Estimates, from a fitted model

# ML-estimated lattice parameter a [nm]; ML-estimated thermal expansion coefficient [ppm/K]; ML-estimated enthalpy of formation ΔH_f [eV/atom]; ML-estimated thermal conductivity [W/(m K)]; ML-estimated hardness [GPa]
GdAl (Pm-3m, #221) 0.4334 14.0 -0.47 12 2.82
I41/amd Dy4Si2Te7S3 1.022 13.0 -1.24 0.9 2.70
P31 Na3ReS5 0.911 26.5 -0.88 1.5 1.39
filled skutterudite CaP₁₂Ru₄ 0.795 7.7 -0.63 7.5 11.2
AsH₆RhC₄N₂F₆ (Pa-3, #205) 1.027 25.1 -0.83 1.5 1.81
I4mm TbPtAl3 0.4235 11.6 -0.89 22 5.7
DyBa₃H₆O₆F₃ (P-3m1, #164) 0.659 18.0 -2.55 1.3 2.28
Y₂H₆Se₃O₁₂ (R3c, #161) 0.870 20.3 -1.67 1.6 2.93
SrRh (P4/mmm, #123) 0.4179 16.3 -0.21 36 1.91
Ho₂Pt₁₇ (P6₃/mmc, #194) 0.754 8.6 -0.42 31 2.27
P-62m SiPRh 0.5864 8.4 -0.66 13 10.8
Y₀.₉₉₅Tb₀.₀₀₅OBr (P4/nmm, #129) 0.3879 17.8 -3.31 3.6 2.87
Na₂BiO₄ (I4/mmm, #139) 0.678 24.0 -1.37 2.3 2.35
BaS₂P₂ (I4/mmm, #139) 0.653 14.7 -1.16 1.5 2.21
Sc₀.₈₆Ti₀.₁₄Fe₂ (P6₃/mmc, #194) 0.5697 12.5 -0.25 13 7.6
Fe₂IO₄Sm (P4/mmm, #123) 0.4076 10.5 -2.16 3.5 4.40